Surrogate-model predictions

compound, space group, case, theory, remark, result
4H-SiC, -, Sb atom occupying a Si lattice site complexed with vanadium in an interstitial position, surrogate HSE, -, "E_bind ((Sb_{Si}–vanadium_{i})[2+] formed from Sb_{Si}[1+] + vanadium_{i}[1+], positive if bound) -0.25 eV"
wurtzite AlN, P63mc, Fe on Al's site next to interstitial Co, ML-estimated HSE, shallow levels aren't counted, (1-/2-) double acceptor level above the valence band 5.53 eV